Estimated by a model fitted to DFT

| Compound | Space group | Case | Method | Migration barrier [eV] |
|---|---|---|---|---|
| zincblende aluminum arsenide | - | N–vacancy pair moving on the As sublattice, -1 charge state | surrogate HSE06 | 2.6 |
| tetragonal tin monoxide | - | interstitial La (La_i) diffusion, +3 charge state | ML-predicted r2SCAN | 1.12 |
| bixbyite yttria | - | interstitial Na (Na_i) diffusion, +1 charge state | estimated HSE06 | 1.24 |
| diamond-cubic carbon | - | interstitial Re (Re_i) diffusion, +2 charge state | ML-predicted HSE06 | 2.68 |
| MgO | Fm-3m | Cl migration by the interstitial mechanism, rock-salt, charge +1 | ML-HSE06 | 1.61 |
| monoclinic hafnia | - | interstitial Ti (Ti_i) diffusion, neutral | ML-predicted r2SCAN | 2.54 |
| BN | F-43m | Cd migration by the vacancy mechanism, zinc-blende, on B's site, paired with a vacancy of B, charge -4 | ML-r2SCAN | 3.24 |
| SiC | P63mc | Co migration by the interstitial mechanism, 4H, charge +2 | ML-r2SCAN | 2.4 |
| fluorite-type calcium fluoride | - | interstitial Cr (Cr_i) diffusion, neutral | ML-estimated HSE06 | 1.31 |
| SnO2 | P42/mnm | Br migration by the vacancy mechanism, rutile, on O's site, paired with a vacancy of O, charge +1 | ML-predicted r2SCAN | 3.12 |
| zircon-type ZrSiO4 | - | interstitial vanadium diffusion, +5 charge state | ML-estimated r2SCAN | 0.97 |
| BeO | P63mc | Ti migration by the vacancy mechanism, wurtzite, on Be's site, paired with a vacancy of Be, charge 0 | ML-predicted HSE06 | 2.34 |
| tetragonal zirconium dioxide | - | interstitial S (S_i) diffusion, -2 charge state | estimated r2SCAN | 1.31 |
| WSe2 | P63/mmc | Hf migration by the interstitial mechanism, bulk 2H, charge 0 | ML-r2SCAN | 1.72 |
| TiO2 | I41/amd | Co migration by the interstitial mechanism, anatase, charge +1 | ML-predicted r2SCAN | 0.88 |
| CdTe | F-43m | Pt migration by the interstitial mechanism, zinc-blende, charge +2 | estimated r2SCAN | 0.74 |
| GeO2 | P42/mnm | Pd migration by the interstitial mechanism, rutile, charge 0 | estimated r2SCAN | 0.37 |
| tetragonal STO | - | interstitial H (H_i) diffusion, -1 charge state | ML-estimated HSE06 | 0.81 |
| zircon-type hafnium silicate | - | Se–vacancy pair moving on the O sublattice, -2 charge state | ML-r2SCAN | 4.52 |
| ordered zincblende GaInAs2 | - | interstitial Hf (Hf_i) diffusion, +2 charge state | estimated r2SCAN | 1.16 |
| diamond-cubic silicon | - | interstitial Nb (Nb_i) diffusion, neutral | surrogate r2SCAN | 2.26 |
| diamond-cubic germanium | - | interstitial Sb (Sb_i) diffusion, +1 charge state | ML-r2SCAN | 0.9 |
| ZnTe | F-43m | Mg migration by the interstitial mechanism, zinc-blende, charge 0 | estimated HSE06 | 0.99 |
| bulk 2H-molybdenum disulphide | - | interstitial P (P_i) diffusion, -1 charge state | surrogate r2SCAN | 1.06 |
| zincblende zinc selenide | - | interstitial Ge (Ge_i) diffusion, +2 charge state | ML-estimated HSE06 | 0.94 |
| rocksalt titanium carbide | - | Pt–vacancy pair moving on the Ti sublattice | estimated r2SCAN | 5.06 |
| Cu2O | Pn-3m | Cr migration by the interstitial mechanism, cuprite, charge 0 | ML-predicted r2SCAN | 0.78 |
| hexagonal lanthana | - | Re–vacancy pair moving on the La sublattice, +1 charge state | estimated r2SCAN | 2.59 |
| zincblende zinc sulphide | - | interstitial Ti (Ti_i) diffusion, +2 charge state | ML-estimated HSE06 | 1.29 |
| wurtzite zinc oxide | - | interstitial Mn (Mn_i) diffusion, +3 charge state | ML-predicted HSE06 | 0.96 |
| bixbyite scandia | - | Ta–vacancy pair moving on the Sc sublattice, -1 charge state | ML-predicted HSE06 | 3.32 |
| YOF | R-3m | Sb migration by the interstitial mechanism, rhombohedral, charge +5 | surrogate r2SCAN | 3.12 |